Within ML-r2SCAN+rVV10 with HSE06 band edges, Pm-3m ZrRh3(110) on P21/c LaTaO4(100) (remark: this method failed a lab check) is found to have a hole injection barrier of 4.17 eV. Within ML-r2SCAN, Pt6CaP in P-6m2 is found to have a predicted band gap with SOC of 0.00 eV. Within ML-r2SCAN, RbKRhF6 in P3m1 is found to have an effective mass of holes in the a–b plane of 13.7 m0. Within ML-r2SCAN + spin-orbit coupling, Cs₂AsO₃F in Pnma is found to have a linear spin-splitting coefficient for holes of 0.0000 eV Å. Within ML-r2SCAN, NaLiSrMgF₆ in P2₁ is found to have an energy separation to the next conduction band of 1.32 eV. Ta₅W₄Mn in P4/mmm was studied in ML-r2SCAN, where its spin polarization ratio at the Fermi level equals -10 %. Within ML-r2SCAN+rVV10, C9H9Br3 in P-1 is found to have a density-of-states mass of conduction electrons of 3.8 m0. Rb2MgF6 in Fm-3m was studied in ML-r2SCAN+U, where its F_vib including zero-point energy at 600 K equals -141 meV per atom. Within ML-r2SCAN+U+rVV10, Mg3Ge2O5(OH)4 in P31m is found to have an effective mass of holes in the a–b plane of 2.63 m0. Sr2CuUO6 in I4/m (at 300 K) was studied in ML-r2SCAN, where its LTC along the c-axis equals 1.93 W m⁻¹ K⁻¹. Within ML-r2SCAN, BaSbAsS6 in P312 is found to have a largest phonon band gap of 24 1/cm. RbHgF₂ in Pm was studied in ML-r2SCAN shifted to the HSE06 gap, where its Abbe number equals 18.9. Within ML-r2SCAN, PrRhGe₃ in I4mm is found to have a reflectivity (450 nm) of 53.8 %. Within ML-r2SCAN+rVV10, amorphous As16Sb44Te40 (remark: a learned potential made the glass) is found to have a mean coordination number (MCN) of 2.7. Within ML-r2SCAN, La₃MgCu₃ in Cmcm is found to have a ρλ along the most favorable axis of 17.0 ×10⁻¹⁶ Ω m². Within ML-r2SCAN+rVV10, Fm-3m CaSe(100) on Fm-3m HfO2(110) is found to have an interface dipole of 0.61 eV. Within ML-r2SCAN, TaTiMn2B2 in Pmma is found to have an energy advantage of parallel spin alignment over the best alternative arrangement of -10 meV per magnetic atom. MgH12C15N2O10 in P-1 was studied in ML-r2SCAN+rVV10 shifted to the HSE06 gap, where its Abbe number equals 20.1. Zn₆NiGa in Fm-3m was studied in ML-r2SCAN, where its RMS Fermi velocity equals 11.0 ×10⁵ m/s. CsTlO₂ in R-3m (for T = 300 K) was studied in ML-r2SCAN, where its coherence contribution to lattice thermal conductivity in percent equals 7.4. lanthanum oxide in R-3c was studied in ML-HSE06, on the structure from r2SCAN+U, of the electrons alone, at long wavelengths, where its linear birefringence equals 0.064. Within ML-r2SCAN+rVV10, Pt₂Pd₄Zn₃Sb in P-4m2 is found to have a ρλ along the most favorable axis of 12.1 ×10⁻¹⁶ Ω m². CoPt₂ in Cmcm was studied in ML-r2SCAN, where its characteristic Debye temperature Θ equals 305 K. Within ML-r2SCAN+U and HSE06, Ra₂CaNpO₆ in F-43m is found to have a sum of IR intensities of 7634 km/mol. Nd3PdRh2Au9 in P63/m was studied in ML-r2SCAN, where its E_coh equals 4.48 eV per atom. BaIr₂Si₂ in I4/mmm was studied in ML-r2SCAN, where its ε″(633 nm) equals 13.2. Ti₃Zn₂GaIr₆ in I4/mmm was studied in ML-r2SCAN, where its ΔHf (incl. SOC) equals -0.77 eV per atom. Within ML-r2SCAN + spin-orbit coupling, LaGaN₂ in P2₁/c is found to have a conduction-electron spin splitting of 0.0 meV. SmCrO₄I in P-1 was studied in ML-r2SCAN, where its 33 component of the elastic stiffness tensor in Voigt notation equals 94 GPa. Within ML-r2SCAN, Mn₂Ga₂Ni₈Pt₅ in Fm-3m is found to have an interband ε2 at 1.25 eV of 28.2. Au(001)/MgTiO₃(0001) was studied in ML-r2SCAN+rVV10, where its interfacial separation equals 2.33 angstrom. strontium tellurate in P2/c was studied in ML-HSEsol, where its predicted direct gap Eg^dir equals 3.90 eV.